Learned estimates of DFT results for real and hypothetical materials.

At the ML-r²SCAN level, Ce2Ni2In [P4/mbm, tetragonal] shows a crystal density of 8.33 g/cm3.
According to ML-r²SCAN, Y2ZrN3 [I4/mmm] has a max. plasma freq. of 5.33 eV.
According to ML-r²SCAN, K2RhAgH6 [P-3m1, trigonal] has a frequency of the uppermost LO branch as q → 0 of 1809 cm⁻¹.
According to ML-r²SCAN, NaBi3P2O10 [P1] has a predicted E_g (direct) of 4.01 eV.
At the ML-r²SCAN level, Zn3Sn5Pb2F30 [R-3, rhombohedral] shows an energy offset between the first and second valence bands of 0.033 eV.
According to ML-r2SCAN+U, CuNp2O6 [P42/mnm, tetragonal] has a highest magnetic moment on any atom of 1.67 μB.
At the ML-r²SCAN level, Ca2Sc3Ga3Ag3Mo3Rh4 [P-6m2] shows a bare Drude plasma energy of 3.17 eV.
At the ML-r²SCAN level, La6CoRh2Au [R3, rhombohedral] shows an unscreened plasma energy (minimum over polarisation directions) of 1.95 eV.